ML-r2SCAN+rVV10 gives amorphous Ta75Si17Ge8 oxide (remark: a learned potential made the glass) a Young's modulus of 84 GPa.
ML-r2SCAN meta-GGA gives the (010) facet of orthorhombic SiSeS (space group Pna2$_{1}$) (from the bulk band edges) an ionization potential (IP) of 6.60 eV.
ML-r2SCAN with HSE06 band edges predicts that Cd$_{2}$SeTe(001) contacted by Hf$_{2}$Cu (remark: this method failed a lab check) has a barrier height Φ$_{Bn}$ of -0.07 eV.
ML-r2SCAN+rVV10 predicts that amorphous germanium tin aluminum indium oxide (Sn/(Ge+Sn+Al+In) = 0.39, Al/(Ge+Sn+Al+In) = 0.11, In/(Ge+Sn+Al+In) = 0.08) (remark: a learned potential made the glass) has a volumetric mass density of 5.34 g cm⁻³.
ML-r2SCAN meta-GGA gives monoclinic La$_{2}$Cr$_{3}$O$_{12}$ (space group P2$_{1}$/m) an optical permittivity ε$_{opt}$ of 3.68.
ML-r2SCAN meta-GGA predicts that FeSbTe (space group P21/c) (remark: without LO-TO splitting) has a highest optical phonon frequency at Γ of 275 cm^-1.
ML-r2SCAN+rVV10 predicts that amorphous silicon barium titanium aluminum oxide (Ba/(Si+Ba+Ti+Al) = 0.19, Ti/(Si+Ba+Ti+Al) = 0.17, Al/(Si+Ba+Ti+Al) = 0.12) (remark: a learned potential made the glass) has a Young's modulus of 63 GPa.
ML-r2SCAN with HSE06's shift predicts that amorphous Te-S-In-Se (14 at.% S, 11 at.% In and 7 at.% Se, balance Te) (remark: a learned potential made the glass; this method failed a lab check) has an estimated E$_{g}$ (Tauc) of 0.62 eV.
ML-r2SCAN meta-GGA gives CuMg6N4 (space group Cmcm) a plasma frequency of 2.30 eV.
ML-r2SCAN with HSE06 band edges predicts that a V$_{\mathrm{F}}$ center in orthorhombic NdLuF$_{6}$ (space group Pmc2$_{1}$) (remark: further charges may be stable; 4f levels left out) has a (+1/0) charge transition level above the VBM of 7.58 eV.
an ML model of a learned potential gives amorphous silicon lanthanum tantalum oxide (La/(Si+La+Ta) = 0.4, Ta/(Si+La+Ta) = 0.14) a volumetric mass density of 4.89 g cm⁻³.
ML-HSE06 hybrid DFT gives monoclinic CdLa$_{14}$RuO$_{24}$ (space group C2) an estimated band gap E$_{g}$ of 2.38 eV.